# Values estimated by a neural network (not simulated directly)

Calculations on oxygen vacancy migration in In2Cd6O [Fm-3m, no. 225] (path: the easiest) with ML-r2SCAN on a learned potential's paths yield a migration energy ΔE_m of 1.86 eV. Calculations on gold vacancy migration in ZnAuPdHf [F-43m, no. 216] (path: the easiest) with ML-r2SCAN on a learned potential's paths yield a migration energy ΔE_m of 0.87 eV. Calculations on barium vacancy migration in CuBa2S3 [Immm, no. 71] (ion charge: 2, path: the easiest) with ML-HSE06 on a learned potential's paths yield a migration energy ΔE_m of 1.06 eV. With ML-r2SCAN on a learned potential's paths, we obtain for Fe migration by the vacancy mechanism in FeSb [P213] (path: the easiest) a migration energy ΔE_m of 1.30 eV. With ML-r2SCAN+U on a learned potential's paths, we obtain for Ca migration by the interstitial mechanism in Ca2MnO4 [I41/acd] (charge: 2, path: the easiest) a migration energy ΔE_m of 0.42 eV. Calculations on oxygen vacancy migration in W3CrVLaIO12 [I222, no. 23] (ion charge: -2, path: the easiest) with ML-r2SCAN+U on a learned potential's paths yield a migration energy ΔE_m of 0.99 eV. With ML-r2SCAN on a learned potential's paths, we obtain for rhodium vacancy migration in Rh7Ni [R-3m, no. 166] (path: the easiest) a migration energy ΔE_m of 1.61 eV. With ML-r2SCAN on a learned potential's paths, we obtain for oxygen vacancy migration in PdPr4O7 [C2/m, no. 12] (ion charge: -2, path: the easiest) a migration energy ΔE_m of 0.80 eV. With ML-r2SCAN on a learned potential's paths, we obtain for zinc vacancy migration in ZnSnP2 (zinc tin phosphide) [I-42d, no. 122] (ion charge: 2, path: the easiest) a migration energy ΔE_m of 1.82 eV. With ML-HSE06 on a learned potential's paths, we obtain for radium vacancy migration in Al2Ra3As4 [C2/c, no. 15] (ion charge: 2, path: the easiest) a migration energy ΔE_m of 0.77 eV. Calculations on Li migration by the vacancy mechanism in Li8TaRu7O24 [R3] (charge: 1, path: the easiest) with ML-r2SCAN on a learned potential's paths yield a migration energy ΔE_m of 1.19 eV. With ML-HSE06 on a learned potential's paths, we obtain for tin vacancy migration in V2Sn2O7 [C2/m, no. 12] (ion charge: 2, path: the easiest) a migration energy ΔE_m of 1.32 eV. Calculations on copper vacancy migration in MgCu2SiS4 [Pmn21, no. 31] (ion charge: 1, path: the easiest) with ML-HSE06 on a learned potential's paths yield a migration energy ΔE_m of 0.84 eV. Calculations on strontium vacancy migration in V2Mn3Sr4O15 [C2, no. 5] (ion charge: 2, path: the easiest) with ML-HSE06 on a learned potential's paths yield a migration energy ΔE_m of 2.43 eV. Calculations on aluminum vacancy migration in Al2PAs [P-4m2, no. 115] (ion charge: 3, path: the easiest) with ML-r2SCAN+rVV10 on a learned potential's paths yield a migration energy ΔE_m of 1.60 eV. With ML-r2SCAN+rVV10 on a learned potential's paths, we obtain for Se migration by the interstitial mechanism in CdMnSe2 [R3m] (path: the easiest) a migration energy ΔE_m of 0.33 eV. With ML-HSE06 on a learned potential's paths, we obtain for O migration by the vacancy mechanism in Ca2GaTaO6 [P21/c] (charge: -2, path: the easiest) a migration energy ΔE_m of 0.95 eV. Calculations on lanthanum vacancy migration in WLaO4 [C2/c, no. 15] (ion charge: 3, path: the easiest) with ML-r2SCAN+U on a learned potential's paths yield a migration energy ΔE_m of 2.34 eV. With ML-r2SCAN on a learned potential's paths, we obtain for boron diffusing interstitially in Ni2AlB [C2, no. 5] (path: the easiest) a migration energy ΔE_m of 0.87 eV. Calculations on magnesium diffusing interstitially in In2IrMg [P21/c, no. 14] (path: the easiest) with ML-r2SCAN on a learned potential's paths yield a migration energy ΔE_m of 0.60 eV. Calculations on silver vacancy migration in ZrAg2SeS4 [I-42m, no. 121] (ion charge: 1, path: the easiest) with ML-HSE06 on a learned potential's paths yield a migration energy ΔE_m of 0.35 eV. With ML-HSE06 on a learned potential's paths, we obtain for strontium vacancy migration in Ag2ScYSr2Se6 [P-1, no. 2] (ion charge: 3, path: the easiest) a migration energy ΔE_m of 1.29 eV. With ML-r2SCAN on a learned potential's paths, we obtain for selenium vacancy migration in CuCr4Be2YSe10 [P-1, no. 2] (ion charge: -2, path: the easiest) a migration energy ΔE_m of 1.26 eV. With ML-r2SCAN on a learned potential's paths, we obtain for V migration by the vacancy mechanism in Zr2V2Zn [I4/mmm] (path: the easiest) a migration energy ΔE_m of 0.79 eV. With ML-r2SCAN on a learned potential's paths, we obtain for copper vacancy migration in TiCu2O4 [P4122, no. 91] (ion charge: 2, path: the easiest) a migration energy ΔE_m of 0.71 eV. With ML-r2SCAN on a learned potential's paths, we obtain for zirconium diffusing interstitially in Zr7Y7LaGe14B [Amm2, no. 38] (path: the easiest) a migration energy ΔE_m of 0.96 eV. With ML-HSE06 on a learned potential's paths, we obtain for sulfur vacancy migration in SbS2 [C2/m, no. 12] (ion charge: 1, path: the easiest) a migration energy ΔE_m of 0.56 eV. Calculations on germanium vacancy migration in CaGe2 (calcium digermanide) [I41/amd, no. 141] (path: the easiest) with ML-r2SCAN on a learned potential's paths yield a migration energy ΔE_m of 0.32 eV. Calculations on platinum diffusing interstitially in Pt2LaB [P6222, no. 180] (path: the easiest) with ML-r2SCAN on a learned potential's paths yield a migration energy ΔE_m of 0.42 eV. Calculations on sulfur vacancy migration in SnS (tin monosulfide) [Pnma, no. 62] (ion charge: -2, path: the easiest) with ML-r2SCAN+rVV10 on a learned potential's paths yield a migration energy ΔE_m of 0.64 eV. Calculations on germanium diffusing interstitially in ZrEuBaGe2P3 [P3m1, no. 156] (path: the easiest) with ML-r2SCAN+rVV10 on a learned potential's paths yield a migration energy ΔE_m of 0.47 eV. Calculations on niobium vacancy migration in SnNb3C [Pm-3m, no. 221] (path: the easiest) with ML-r2SCAN on a learned potential's paths yield a migration energy ΔE_m of 2.16 eV.